Li24Zr12AsN23 (space group P31m), neutral N vacancy (V_N), nitrogen-rich environment by ML-r2SCAN -> formation enthalpy 4.10 eV
amorphous La66As34 by ML-r2SCAN with HSE06's shift (remark: a learned potential made the glass; this method failed a lab check) -> estimated Tauc band gap 2.32 eV
amorphous Ge44S40Ga13As3 by ML-r2SCAN+D3 (remark: a learned potential made the glass) -> formation energy per atom (ΔE_f) -0.22 eV/atom
BeHgSe2 (space group R3m) by ML-r2SCAN and r2SCAN+rVV10 -> ε_s 14.6
Li3Y13O10N6 (01-18) (space group R3m) by ML-r2SCAN -> electron work function 2.05 eV
PdSn3/Si(110) stack by ML-r2SCAN with HSE06 band edges (remark: this method failed a lab check) -> n-type Schottky barrier 0.69 eV
amorphous Sb55Ge26Te19 by ML-r2SCAN+D3 (remark: a learned potential made the glass) -> formation energy per atom (ΔE_f) 0.04 eV/atom
fluorite CaF2(111)/PuBr3-type DyCl3(021) stack by ML-r2SCAN+rVV10 with HSE06 band edges (remark: 4f levels left out) -> valence band offset E_v(CaF2) − E_v(DyCl3) -2.24 eV
bismuth triborate (space group Pc) by ML-r2SCAN -> shear modulus 72 GPa
MgNbCoSi2 (space group P4/nmm) by ML-r2SCAN -> room-temperature resistivity 39.9 micro-ohm cm
amorphous Fe63Hf23Si14 by ML-r2SCAN (remark: a learned potential made the glass) -> formation energy per atom (E_form) -0.12 eV/atom
Mg6Ir2In (space group Immm) by ML-r2SCAN -> estimated band gap 0.00 eV
P-62m TaN(10-11) on R-3m Y2Te3(0001), fit 2 by ML-r2SCAN+rVV10 with HSE06 band edges (remark: this method failed a lab check) -> n-type Schottky barrier 0.12 eV
Mn4AlSnGe (001) (space group P4/nmm) by ML-r2SCAN -> electron work function 4.60 eV
alpha-chromium, isolated Mo impurity by ML-r2SCAN -> solution energy E_sol (elemental solute reference) 0.59 eV
two-layer NbOPd2 by ML-r2SCAN+rVV10 (remark: this method failed a lab check) -> separation work 0.447 J m⁻²
CeTh3O8 (space group Pm-3m) by ML-r2SCAN (remark: without LO-TO splitting) -> highest-frequency Γ mode without LO–TO splitting 531 1/cm
Nb2V5ZnAs2O16 (-211) (space group P-1), from the bulk band edges by ML-HSE06 -> VBM depth below vacuum 5.84 eV
LiCaMgInS4 (space group Pc) by ML-DD-r2SCANH -> estimated band gap 4.70 eV
Ti2FeCo5 (space group I4/mmm), (100) surface by ML-r2SCAN -> electron work function 4.34 eV
RhPSe (space group P213), interstitial H (H_i), Δμ at the growth limit of lowest defect ΔH_f by ML-r2SCAN with HSE06 band edges (remark: further charges may be stable) -> defect formation energy E^f for a mid-gap Fermi level 1.78 eV
KLaMgWO6 (space group Pc) by ML-HSE06 -> estimated band gap 4.72 eV
KNb2Cl11 (10-12) (space group P-3m1) by ML-r2SCAN -> surface energy 0.06 J m⁻²
CaBi2/CdS(10-10) stack by ML-r2SCAN with HSE06 band edges (remark: this method failed a lab check) -> n-type Schottky barrier -0.14 eV
a-HfO2 covered by Ag3Ta by ML-r2SCAN (remark: a learned potential made the glass; this method failed a lab check) -> EWF 3.90 eV
La3InO6 (space group Cmc21), F-for-O substitution (F_O), Δμ at the growth limit of lowest defect ΔH_f by ML-r2SCAN with HSE06 band edges (remark: further charges may be stable) -> defect formation energy E^f for a mid-gap Fermi level -0.45 eV
Li3V5O14 (space group P-1) by ML-r2SCAN+rVV10 -> B_0 58 GPa
In2P2S6 (001) (space group Pc), from the bulk band edges by ML-r2SCAN+rVV10 -> VBM depth below vacuum 5.83 eV
a-ZrO2 covered by Os3Pb by ML-r2SCAN (remark: a learned potential made the glass) -> rigid work of separation 0.28 J m⁻²
Rb8ZnH12Au3 (space group C2/c) by ML-r2SCAN+rVV10 -> estimated band gap 0.43 eV
Ca2Ag4Al3 (150) (space group Cmce) by ML-r2SCAN -> electron work function 3.61 eV
Al0.5Ga0.5As/MgS0.9375Te0.0625 on Cd0.625Mg0.375S(110) by ML-HSE06 + SOC (remark: this method failed a lab check) -> valence band offset E_v(Al0.5Ga0.5As) − E_v(MgS0.9375Te0.0625) 1.70 eV